Ir2AuGa in No. 123 by ML-r2SCAN meta-GGA => ωp 6.13 eV